# Surrogate-model predictions for real and hypothetical materials (not first-principles results)

Compound  Symmetry  Theory  Result
CaO17Sc4Si5  P21/m  ML-r2SCAN  estimated bandgap volume deformation potential α_V -4.09 eV
Co2La5S4Sb4Se  P4/mmm  ML-r2SCAN  B/G 1.79
O9Sc2Sn4  Cm  ML-r2SCAN+U  constant-volume specific heat capacity at 298 K 0.414 J/(g K)
Be9Cd3OS8Te3  P-1  ML-r2SCANh  estimated SOC-corrected band gap 2.77 eV